Surrogate-model predictions

cassiterite (SnO2), Al_Sn-C_i complex by estimated HSE06 (remark: shallow levels aren't counted) -> transition level for +3/+1 relative to the VBM 2.36 eV
α-quartz SiO2, N_O-Y_Si pair by ML-HSE06 (remark: shallow levels aren't counted) -> position of the +2/+1 level above the VBM 1.33 eV
2H-WS2 in P63/mmc, 1NN complex of a single Se atom replacing S with In occupying one W site by ML-estimated HSE06 (remark: shallow levels aren't counted) -> -1/-2 level relative to the VBM 0.53 eV
HfZrO4 in Pc, Ta substituting for Hf paired with W replacing a Zr atom, an ordered alloy by ML-estimated HSE06 (remark: shallow levels aren't counted) -> 0/-1 level relative to the VBM 4.65 eV
rutile GeO2 in P42/mnm, Mg substituting for Ge and the F-on-O substitution on neighbouring sites by ML-HSE06 (remark: shallow levels aren't counted) -> energy of the 0/-1 transition above the valence band top 0.87 eV
beta-Ga2O3 in C2/m, K on Ga's site next to Mo on Ga's site by estimated HSE06 (remark: shallow levels aren't counted) -> transition level above valence band (+3/+2) 0.52 eV
silicon, Al on Si's site next to Zn on Si's site by estimated HSE06 (remark: shallow levels aren't counted) -> location of ε(0/-1) above the valence band edge 0.28 eV
rutile (TiO2), Cl atom occupying an O site next to substitutional F on the O sublattice by ML-estimated HSE06 (remark: shallow levels aren't counted) -> (+2/+1) level measured from the valence band maximum 3.15 eV